| Formula | Symmetry | Case | Theory | Result |
|---|---|---|---|---|
| In6BiSe2 | C2 | (001) surface | ML-RPBE | E_ads(O) from RPBE 0.6 eV |
| (100) Zr2PtGe surface | P2_1/m, No. 11 | - | ML-RPBE | RPBE-calculated adsorption energy E_ads for OH -1.5 eV |
| (01-12) ZnHfO3 surface | R3c, No. 161 | - | an ML model of the study of adsorption in HSE06 (starting from r2SCAN's structures) | HSE06 adsorption energy of F 0.8 eV |
| (0001) ordered Ta0.8Nb0.2C surface | P6_3/mmc, No. 194 | - | ML-RPBE | RPBE-calculated adsorption energy E_ads for COOH -1.8 eV |
| hafnium disilicide (HfSi2) | Fd-3m, No. 227 | (111) face | an ML model of the study of adsorption in HSE06+D4 (starting from r2SCAN's structures) | energy of adsorption of OH from the D4-corrected HSE06 hybrid functional -1.4 eV |
| (11-3) SrAu2Al3 surface | C2/m, No. 12 | - | ML-r2SCAN meta-GGA | adsorption energy E_ads of S at the r2SCAN level -2.2 eV |
| (100) Mg9PtAu8Pb5Ge4 surface | I-4m2, No. 119 | - | ML-RPBE | E_ads(S) from RPBE -1.0 eV |
| (112) LaPt2As2 surface | P4/nmm, No. 129 | - | ML-RPBE | RPBE-calculated adsorption energy E_ads for CO -0.9 eV |
| (0001) Hf4InSnC2 surface | P-6m2, No. 187 | - | ML-RPBE | E_ads(H) from RPBE -1.3 eV |
| Ag2MoO4 | Fd-3m | (211) surface | ML-RPBE | E_ads(N) from RPBE 2.4 eV |
| (101) Mg2Zr6N9 surface | I4_1/acd, No. 142 | - | ML-RPBE | RPBE-calculated adsorption energy E_ads for OH -1.1 eV |
| (111) Fe4Ir3Ga surface | Fm-3m, No. 225 | - | ML-RPBE | E_ads(S) from RPBE -1.8 eV |
| Bi4Ni3O10 | Cmce | (010) surface | an ML model of the study of adsorption in HSE06+D4 (starting from r2SCAN's structures) | O adsorption energy (HSE06+D4) 2.8 eV |
| (001) Rh3Y2Sn surface | Pmma, No. 51 | - | ML-RPBE | E_ads(S) from RPBE -2.1 eV |
| barium gallate (BaGa2O4) | P2_12_12_1, No. 19 | (110) face | an ML model of the study of adsorption in HSE06+D4 (starting from r2SCAN's structures) | H adsorption energy (HSE06+D4) -0.3 eV |
| (100) LaNi5B2 surface | Immm, No. 71 | - | an ML model of the study of adsorption in HSE06 (starting from r2SCAN's structures) | HSE06 adsorption energy of O -1.6 eV |